ML-r2SCAN+rVV10 predicts that CaRuAl4As2 (#12) has a bulk elastic modulus of 79 GPa.